Approximate values from a learned model for materials that may not exist (not calculations)

Within ML-HSE06 + spin-orbit coupling, the interface of Al0.75Ga0.25As0.75Sb0.25 with silicon, coherently strained to (001)-oriented Si0.75Ge0.25 (remark: this method failed a lab check) is found to have a conduction band lineup (Si measured from Al0.75Ga0.25As0.75Sb0.25) of -0.3 eV.